# Values estimated by a neural network for known or invented materials

Calculations on the WSSe monolayer (Se side down)/Pd(110) interface with ML-r2SCAN+rVV10 yield a rigid work of separation of 1.34 J/m².

With ML-HSE06 + spin-orbit coupling, we obtain for the InGaP (25% In)/InAlP (93.75% In) interface on AlAs0.4375P0.5625(001) (remark: this method failed a lab check) a hole barrier from In0.25Ga0.75P into In0.9375Al0.0625P of -0.20 eV.

With ML-r2SCAN and r2SCAN+rVV10, we obtain for MgFe2Se4 [I-4] an ε_inf of 7.58.

Calculations on the interchange of one Cu atom and one Mn atom in MnCuY2Se5 [#36] (charge: 0) with ML-r2SCAN yield a ΔE for site exchange of a nearby atom pair of 0.32 eV.

With an ML model of a dielectric-dependent hybrid + spin-orbit coupling, we obtain for the LaScO3/AgNbO3 interface on SrTiO3(001) (remark: this method failed a lab check) a hole barrier from LaScO3 into AgNbO3 of -0.83 eV.

Calculations on Ga6CaTe10 [#5] (at 300 kelvin) with ML-r2SCAN+rVV10 yield a monoisotopic lattice thermal conductivity of 1.22 W/(m K).

With ML-r2SCAN+rVV10, we obtain for the ZrNCl monolayer/Ir(110) interface a rigid work of separation of 0.64 J/m².

With ML-r2SCAN+U and PBEsol+U, we obtain for Pt3Cr3TaPa2O18 [#9] an ε(0) of 19.5.

With ML-HSE06, we obtain for CeGe3O8 [#12] a predicted E_gap of 3.31 eV.

Calculations on the a-SiO2–AgPt interface with ML-r2SCAN (remark: a learned potential made the glass; this method failed a lab check) yield an effective work function of 4.09 eV.

Calculations on largely disordered CaZn on amorphous ZrO2 with ML-r2SCAN (remark: a learned potential made the glass) yield an unrelaxed work of adhesion of 3.41 J/m².

Calculations on an Ag contact to GaN(000-1) with ML-r2SCAN with HSE06 band edges (remark: this method failed a lab check) yield an n-type barrier height of 2.51 eV.

Calculations on Cr_Zn in ordered ZnTe0.75Se0.25 [#215] with ML-r2SCAN+rVV10 with HSE06 band edges (remark: further charges may be stable) yield an acceptor ionization energy (0/−1) of 1.41 eV.

With ML-RPBE, we obtain for a (001) slab of Sn2Co2Ho [#139] an energy of chlorine adsorption with the revised Perdew–Burke–Ernzerhof (RPBE) functional of -2.00 eV.

With ML-PBEsol, we obtain for CdNd2Ge2 [#127] an incompressibility of 75 GPa.

Calculations on BiSc3As2 [#47] with ML-r2SCAN yield a ħω_p of 2.70 eV.

Calculations on Ag on the Ce site in CeCuNaS3 [Cmcm] with ML-HSE06 (remark: further charges may be stable) yield an E(+1/0) - E_VBM of 0.35 eV.

With ML-r2SCAN+rVV10, we obtain for Co5RbS8 [#12] a lattice contribution to the thermal conductivity at 300 K (directional average, single isotope per element, r2SCAN + BTE) of 6.2 W/(m K).

Calculations on In(101) on top of Na2O(111) (antifluorite structure) with ML-r2SCAN+rVV10 (remark: this method failed a lab check) yield an ideal work of separation (W_sep) of 0.55 J/m².

With ML-r2SCAN, we obtain for melt-quenched amorphous Si0.63Sc0.17Sr0.13Al0.07OxNy (N/(N+O) = 0.37) (remark: a learned potential made the glass) an energy of formation per atom of -2.39 eV/atom.

With ML-r2SCAN+rVV10, we obtain for cubic SrHg(100)/orthorhombic Ag2SO4(011) (remark: this method failed a lab check) a separation work of 1.94 J/m².

With ML-r2SCAN, we obtain for SnCdNi6 [#200] a ħω_p of 3.31 eV.

With ML-r2SCAN, we obtain for Tb2Al15Cd2Au8 [R3m] a shear modulus μ of 50 GPa.

Calculations on ScMn2Al2Cu2Pt [I-4m2] with ML-r2SCAN yield a ħω_p of 3.50 eV.